Neural-network predictions for possibly hypothetical materials

F4H6Se12 (P-1) was studied in ML-r2SCAN+rVV10, where its distance to the next valence band equals 0.398 eV.

Within ML-r2SCAN shifted to the HSE06 gap, barium bromosilicate (C2/c) is found to have a direct absorption at 589 nm of 0.0 per μm.

Within ML-DFT (r2SCAN), CeMnRuGe2 (I-4m2) is found to have a Poisson ratio of 0.260.

Within ML-r2SCAN+rVV10, La10Ga2AgBi3Te7 (P1) is found to have an interband ε2 (3 eV) of 8.6.

CuFe2Rh2Sn2Y6 (Cmm2) was studied in ML-DFT (r2SCAN), where its lowest plasmon equals 13.4 eV.

As3GeHg2P5Sr2 (Pnma) was studied in ML-DFT (r2SCAN), where its zero point energy equals 33.2 meV/atom.

AuMgRhZn (Pmmm) was studied in ML-DFT (r2SCAN), where its hydrostatic bulk modulus equals 141 GPa.

CaCu5Fe4O32V8 (P-1) (T/K = 300) was studied in ML-r2SCAN+U, where its isochoric heat capacity equals 2.53 MJ/(m³ K).